Surrogate-model predictions

lead tetrafluoride (001) [I4/mmm]/thallium hexachloroplatinate (100) [Fm-3m] interface
functional: ML-predicted r2SCAN+rVV10
work of separation: 0.22 J/m²

silicon diselenide (010) [Ibam]/potassium magnesium fluoride (110) [Pm-3m] interface
functional: ML-predicted r2SCAN+rVV10
work of separation: 0.19 J/m²

P6/mmm NbB2(10-11) on P63/mmc NiAs(10-11)
functional: ML-predicted r2SCAN+rVV10
work of separation: 2.54 J/m²

magnesium(10-10) [P6_3/mmc]/scandium niobate (010) [P2/c] interface
functional: ML-predicted r2SCAN+rVV10
remark: this method failed a lab check: work of separation
work of separation: 1.05 J/m²

titanium silicon carbide (10-12) [P6_3/mmc]/chromium dioxide (100) [P4_2/mnm] interface
functional: ML-predicted r2SCAN+rVV10
work of separation: 3.39 J/m²

neodymium(0001) [P6_3/mmc]/Hf2Ge(112) [I4/mcm] interface
functional: ML-predicted r2SCAN+rVV10
work of separation: 2.64 J/m²

W(110) on MgWO4(−111) (wolframite structure)
functional: ML-predicted r2SCAN+rVV10
remark: this method failed a lab check: a work of adhesion's change between two substrates
work of separation: 1.86 J/m²

R-3m Bi4Se3(0001) on P-421c Pd4S(100)
functional: ML-predicted r2SCAN+rVV10
work of separation: 1.7 J/m²